{"formula": "a-Hf₀.₅₃Y₀.₂Nb₀.₁₆La₀.₁₁O₁.₉₂₅", "xc": "ML-r2SCAN with HSE06's shift", "remark": "a learned potential made the glass; this method failed a lab check", "estimated Tauc band gap [eV]": 4.57}
{"formula": "amorphous Ta65S28Ca7 oxynitride with 17% N", "xc": "ML-r2SCAN with HSE06's shift", "remark": "a learned potential made the glass; this method failed a lab check", "estimated Tauc band gap [eV]": 3.86}
{"formula": "amorphous Sb24Ge45S31", "xc": "ML-r2SCAN with HSE06's shift", "remark": "a learned potential made the glass; this method failed a lab check", "estimated Tauc band gap [eV]": 0.43}
{"formula": "amorphous Zr59Y41 oxide", "xc": "ML-r2SCAN with HSE06's shift", "remark": "a learned potential made the glass; this method failed a lab check", "estimated Tauc band gap [eV]": 5.20}
{"formula": "a-Mg₀.₃₉Al₀.₃₃B₀.₂₃Si₀.₀₅O₁.₃₃", "xc": "ML-r2SCAN with HSE06's shift", "remark": "a learned potential made the glass; this method failed a lab check", "estimated Tauc band gap [eV]": 5.61}
{"formula": "a-Ge₀.₃₉B₀.₃₂Al₀.₂₉O₁.₆₉₅", "xc": "ML-r2SCAN with HSE06's shift", "remark": "a learned potential made the glass; this method failed a lab check", "estimated Tauc band gap [eV]": 5.12}
{"formula": "amorphous Si93Zr7 oxynitride with 50% N", "xc": "ML-r2SCAN with HSE06's shift", "remark": "a learned potential made the glass; this method failed a lab check", "estimated Tauc band gap [eV]": 3.95}
{"formula": "amorphous Ti85Nb12Ta3 oxide", "xc": "ML-r2SCAN with HSE06's shift", "remark": "a learned potential made the glass; this method failed a lab check", "estimated Tauc band gap [eV]": 4.01}